ML-r2SCAN predicts that MnFe3N4 in Pmc2_1 has a heat of formation of -0.2 eV per atom.